MgInSn2 (P4/mmm, no. 123) by ML-r²SCAN => mean interband ε2 from 800 to 2500 nm 58.1
Sc2AgAl (Fm-3m, no. 225) by ML-r²SCAN => mean interband ε2 from 800 to 2500 nm 22.9
MnHg2BO4 (Immm, no. 71) by ML-r2SCAN+rVV10 => mean interband ε2 from 800 to 2500 nm 4.5
Ti7V19CrCu14 (P31m) by ML-r²SCAN => mean interband ε2 from 800 to 2500 nm 51.1
Ru4PdGa (P4/mcc, no. 124) by ML-r²SCAN => mean interband ε2 from 800 to 2500 nm 79.9
La2Cu3AuZn4 (P-4m2) by ML-r²SCAN => mean interband ε2 from 800 to 2500 nm 48.4
YbYAuGa (P4mm, no. 99) by ML-r²SCAN => mean interband ε2 from 800 to 2500 nm 41.7
SrZr3Zn4 (R-3m, no. 166) by ML-r²SCAN => mean interband ε2 from 800 to 2500 nm 30.0